ML estimates for known or invented materials (not simulated directly)

[ML-r2SCAN] ScZr₂B₄N (R3m): estimated band-gap energy = 0.00 eV
[ML-r2SCAN] Zr6Ge5PdRh (P-3): estimated band-gap energy = 0.00 eV
[ML-r2SCAN] Y8Bi (P-62m): estimated band-gap energy = 0.00 eV
[ML-r2SCAN] ordered Mg₀.₂₅Zn₀.₇₅Al₃ (P4/mmm): estimated band-gap energy = 0.00 eV